Surrogate-model predictions

Crystal & Theory & Remark & W_sep [J/m2] \\
\hline
ZnF2 (100)/ZnSnP2 (110) interface & estimated r2SCAN+rVV10 & - & 0.83 \\
Fm-3m Au(111) on P4132 Mo3Al2C(100) & estimated r2SCAN+rVV10 & - & 3.01 \\
SrTl (100)/ZnGa2Te4 (100) interface & estimated r2SCAN+rVV10 & this method failed a lab check: work of separation & 1.35 \\
Ni3C (11-23)/Re (10-10) interface & estimated r2SCAN+rVV10 & - & 4.83 \\
Ba(110) on Ti-ended Ti2GaC(0001) (211 MAX structure) & estimated r2SCAN+rVV10 & this method has passed no lab check, and failed one on pairs that react & 1.78 \\
Fm-3m Cu(100) on R3c ZnSnO3(11-20) & estimated r2SCAN+rVV10 & this method failed a lab check: work of separation & 1.72 \\
Bi3Se4 (0001)/rhombohedral GeTe (11-20) interface & estimated r2SCAN+rVV10 & this method failed a lab check: work of separation & 0.27 \\
NiCl2 (0001)/K2O (111) interface & estimated r2SCAN+rVV10 & - & 0.33 \\
LaS (100)/HfB2 (10-11) interface & estimated r2SCAN+rVV10 & - & 1.77 \\
As (0001)/Ga2Se3 (010) interface & estimated r2SCAN+rVV10 & this method failed a lab check: work of separation & 0.28 \\
CuS2 (100)/SrPd2 (100) interface & estimated r2SCAN+rVV10 & - & 2.05 \\
B6O (01-12)/AlGa3N4 (010) [wurtzite (11-20)] interface & estimated r2SCAN+rVV10 & - & 3.14 \\
P63/mmc Ti2AlN(0001) on Pm-3m SrMg(110) & estimated r2SCAN+rVV10 & - & 2.22 \\
Pa-3 PdSb2(111) on P63/mmc V2GaC(0001) & estimated r2SCAN+rVV10 & - & 3.33 \\
interface between Os (0001) and SrF2 (111) (fluorite structure) & estimated r2SCAN+rVV10 & this method failed a lab check: a work of adhesion's change between two substrates & 0.56 \\
LaRh (001)/Pt (100) interface & estimated r2SCAN+rVV10 & - & 4.05 \\
CoGe (110)/RbSmO2 (0001) interface & estimated r2SCAN+rVV10 & this method failed a lab check: work of separation & 0.51 \\
Pm-3m ScAl3(111) on P63/m Si3N4(10-10) & estimated r2SCAN+rVV10 & this method failed a lab check: work of separation & 2.39 \\
interface between Mg (0001) and HfSi2 (111) (C49 structure) & estimated r2SCAN+rVV10 & this method has passed no lab check, and failed one on pairs that react & 1.82 \\
Fm-3m Rh2P(111) on I4/mmm In(001) & estimated r2SCAN+rVV10 & - & 2.18 \\
IrGe (101)/LaOF (101) interface & estimated r2SCAN+rVV10 & this method failed a lab check: work of separation & 1.02 \\
BaMg2P2 (0001)/LiCl (100) interface & estimated r2SCAN+rVV10 & - & 0.52 \\
Pd3B (001)/TiH2 (101) interface & estimated r2SCAN+rVV10 & - & 2.46 \\
Pm-3n Nb3Pt(110) on C2/c LiTa3O8(110) & estimated r2SCAN+rVV10 & this method failed a lab check: work of separation & 2.76 \\